Q: What does ML-HSE06 give for a (10-1) slab of plumbous fluoride (PbF2) [C2/c, No. 15] (from the bulk band edges)?
A: The ionization potential is 7.02 eV.

Q: What does ML-r²SCAN+rVV10 give for HfP2Se7 (001) [C2, No. 5] (from the bulk band edges)?
A: The ionization potential is 5.85 eV.

Task: estimate the ML-HSE06 result for BaSb2Te4 (11-20) [P63mc, No. 186] (from the bulk band edges).
Answer: ionization potential 4.73 eV

Q: What does ML-r²SCAN give for Al2GeO5 (001) [P-1, No. 2] (from the bulk band edges)?
A: The ionization potential is 7.81 eV.

Task: estimate the ML-HSE06 result for HgKGeAs2 (100) [P-1, No. 2] (from the bulk band edges).
Answer: ionization potential 3.38 eV

Task: estimate the ML-HSE06 result for CdBa2O3 (101) [Immm, No. 71] (from the bulk band edges).
Answer: ionization potential 3.35 eV

Task: estimate the ML-HSE06 result for the (001) surface of AgMg2BS4 [I-42m] (from the bulk band edges).
Answer: ionization potential 7.38 eV

Q: What does ML-HSE06 give for CaLiN (100) [P42/mmc, No. 131] (from the bulk band edges)?
A: The ionization potential is 2.60 eV.

Q: What does ML-HSE06 give for the (001) surface of Rb3AlO3 [P21/c] (from the bulk band edges)?
A: The ionization potential is 3.39 eV.

Task: estimate the ML-r²SCAN+rVV10 result for the (0001) surface of RbPrSe2 [R-3m] (from the bulk band edges) (remark: 4f levels left out).
Answer: ionization potential 2.06 eV

Task: estimate the ML-HSE06 result for Mo3SrO10 (100) [P21/c, No. 14] (from the bulk band edges).
Answer: ionization potential 8.70 eV

Task: estimate the ML-r²SCAN+U result for the (100) surface of K2Cu(SeO4)2·6H2O [P21/c] (from the bulk band edges).
Answer: ionization potential 6.20 eV

Q: What does ML-r²SCAN+rVV10 give for C10H18O7 (001) [P21, No. 4] (from the bulk band edges)?
A: The ionization potential is 6.03 eV.

Q: What does ML-r²SCAN give for the (100) surface of K3AsO4 [Pnma] (from the bulk band edges)?
A: The ionization potential is 5.09 eV.

Q: What does ML-r²SCAN give for the (001) surface of Rb2SrAl2Bi2O8 [C2/m] (from the bulk band edges)?
A: The ionization potential is 4.45 eV.

Task: estimate the ML-r²SCAN result for SbRhO (110) [P213, No. 198] (from the bulk band edges).
Answer: ionization potential 4.99 eV